Ti5Se2 [I4/mmm] was studied in ML-PBEsol with spin–orbit coupling, where its bulk resistivity at room temperature equals 65 μΩ cm.

a-As27Si14Ge6Se53 was studied in an ML model of a learned potential, where its ρ_mass equals 3.75 g/cm³.

Within ML-hybrid DFT (HSE06), BaLaMgWO5N [P1] is found to have a predicted energy gap of 3.95 eV.

TiN(100) [Fm-3m] on a CuAlO2(01-12) [R-3m] substrate was studied in ML-r²SCAN+rVV10 with HSE06 band edges (remark: this method failed a lab check), where its n-type Schottky barrier height equals 0.95 eV.

Within ML-DFT (r2SCAN), Be6Zn4Si2BiPd2 [C2/m] is found to have a plasma energy of 4.80 eV.

Fe3HfO [R-3] was studied in ML-DFT (r2SCAN), where its formation energy from the elements equals -0.85 eV atom⁻¹.

Within ML-DFT (r2SCAN), ZnFe2CoS5 [I-42m] is found to have a mh of 2.18 m_e.

Within ML-r²SCAN with HSE06 band edges, Mo on Nd's site in KLiNd2Mo4O16 [C2/c] (in the growth that favours it most) (remark: further charges may be stable) is found to have a formation energy (EF = Eg/2) of 0.95 eV.

sodium cuprate(III) [Pmmn] was studied in ML-r²SCAN+U, where its mh equals 2.51 m_e.

the Sb2Mo3O12 (110) surface [Pba2] was studied in ML-DFT (r2SCAN), where its ionization potential equals 7.70 eV.

a Rh2S3(010) [Pbcn]/BaAl2O4(0001) [P6_322] junction was studied in ML-r²SCAN+rVV10 with HSE06 band edges, where its valence-band edge of Rh2S3 above that of BaAl2O4 equals 1.58 eV.

Within ML-r²SCAN+U, BaCrF5 [C2/c] is found to have a rigidity modulus of 20.9 GPa.

Within ML-r²SCAN with HSE06's shift, a-Ga50Mg24Te11Se15 (remark: a learned potential made the glass; this method failed a lab check) is found to have a predicted Tauc optical gap of 1.27 eV.

Bi2CuInO6 [P2/m] was studied in ML-r²SCAN+rVV10, where its predicted energy gap equals 0.43 eV.

Within ML-r²SCAN+rVV10, the AlSb(110) [F-43m]/Ga2O3(100) [C2/m] interface (remark: this method failed a lab check) is found to have a work of separation (WoS) of 0.56 J/m².

The (010) surface of K2Pt8Ge [Amm2] was studied in ML-DFT (r2SCAN), where its work function equals 3.92 eV.

Within ML-r²SCAN with HSE06's shift, a-W15Ag44Se41 (remark: a learned potential made the glass; this method failed a lab check) is found to have a predicted Tauc optical gap of 1.37 eV.

amorphous 92.5HfO2–7.5Y2O3 (mol%) was studied in ML-DFT (r2SCAN) (remark: a learned potential made the glass), where its static relative permittivity equals 19.2.

the RbTbS2(10-14) [R-3m]/BeSe(110) [F-43m] interface was studied in ML-r²SCAN+rVV10 (remark: this method failed a lab check), where its work of separation (WoS) equals 0.41 J/m².

amorphous SiO2/HfO2 with an oxide layer of Ta, at 3.6×10¹⁴ cations/cm² was studied in ML-DFT (r2SCAN) (remark: a learned potential made the glass; this method failed a lab check; the HfO2 is largely crystalline), where its ΔVt equals -0.220 V.

Gd5Mg2Al7Co [P4/mmm] was studied in ML-DFT (r2SCAN), where its plasma energy equals 2.60 eV.

Within an ML model of a learned potential, a-Ge10As21S42Se27 is found to have a ρ_mass of 3.23 g/cm³.

Within ML-r²SCAN+rVV10, a-Sb36Se45Te19 (remark: a learned potential made the glass) is found to have an E of 19.9 GPa.

Within ML-DFT (r2SCAN), the SmHfZr4GeTaO16 (21-1) surface [P2] is found to have a surface formation energy of 1.32 J/m².

The (3-2-12) surface of MnAg2(CO3)2 [R-3] (from the bulk band edges) was studied in ML-DFT (r2SCAN), where its ionization potential equals 5.43 eV.

the Na/BP(110) contact was studied in ML-DFT (r2SCAN), where its specific interface energy γi equals 0.85 J/m².

the Al(001)/Y2SiO5(001) interface was studied in ML-r²SCAN+rVV10 with HSE06 band edges, where its n-type Schottky barrier height equals 2.47 eV.

Within ML-r²SCAN+rVV10 with HSE06 band edges, a ThOSe(001) [P4/nmm]/ZnGa2O4(100) [Fd-3m] junction, fit 2 is found to have a valence-band edge of ThOSe above that of ZnGa2O4 of 2.82 eV.

the junction between SrZrO3 and LaAlxSc1−xO3 (x = 0.5) on a (001) Ba0.5Pb0.5Zr0.5Sn0.5O3 substrate was studied in an ML model of a dielectric-dependent hybrid with spin–orbit coupling (remark: this method failed a lab check), where its valence-band edge of SrZrO3 above that of LaAl0.5Sc0.5O3 equals -0.54 eV.

Within ML-r²SCAN+rVV10, the NaPd2In3 (30-31) surface [P6/mmm] is found to have a surface formation energy of 0.94 J/m².

Within ML-DFT (r2SCAN), wurtz-stannite AgCd2GaS4 is found to have an ε(0) of 9.0.

CaMnGe [P4/nmm] was studied in ML-DFT (r2SCAN), where its plasma energy equals 0.52 eV.